Surrogate-model predictions

| Crystal | Method | Remark | Work of separation [J/m²] |
|---|---|---|---|
| Pd₂B (101) deposited on CdCN₂ (01-12) | ML-predicted r2SCAN+rVV10 | this method failed a lab check: work of separation | 0.83 |